Machine-learning estimates, not calculations

With estimated hybrid DFT (HSE06), we obtain for the Mg_Si–Te_N complex in N2 O1 Si2 (Cmc21) (remark: shallow levels aren't counted) a trap level Et − Ev (3-/-) of 6.26 eV. Calculations on the La_Zr–Zn_Zr complex in ordered Hf0.5Zr0.5O2 (Pc) (alloy with ordered site occupancy) with ML-predicted hybrid DFT (HSE06) (remark: shallow levels aren't counted) yield a trap level Et − Ev (0/+) of 0.55 eV. Calculations on C migration by the vacancy mechanism in ZrO2 (P42/nmc) (tetragonal, on O's site, paired with a vacancy of O, charge 0) with ML-estimated DFT (r2SCAN) yield a migration barrier of 1.48 eV. With surrogate hybrid DFT (HSE06), we obtain for the As_In–Ca_In complex in zinc-blende InP (F-43m) a binding energy Eb (energy cost of separating the pair) for As_In^{0} + Ca_In^{-} ⇌ (As_In–Ca_In)^{-} of 0.23 eV. Calculations on the B_Si–In_Si complex in 4H-SiC with surrogate hybrid DFT (HSE06) (remark: shallow levels aren't counted) yield a trap level Et − Ev (2-/-) of 1.15 eV. Calculations on Mo on W's site next to Zn on W's site in 2H-WS2 (P63/mmc) with estimated hybrid DFT (HSE06) yield a binding energy Eb (energy cost of separating the pair) for Mo_W^{0} + Zn_W^{3-} ⇌ (Mo_W–Zn_W)^{3-} of -0.14 eV. With surrogate hybrid DFT (HSE06), we obtain for the C_i–Ga_i complex in beta-Ga2O3 a binding energy Eb (energy cost of separating the pair) for Fermi energy at mid-gap of -0.72 eV. With ML-predicted hybrid DFT (HSE06), we obtain for the Al_Mo–Li_i complex in molybdenite (MoS2) (P63/mmc) a binding energy Eb (energy cost of separating the pair) for Al_Mo^{3-} + Li_i^{+} ⇌ (Al_Mo–Li_i)^{2-} of 1.42 eV.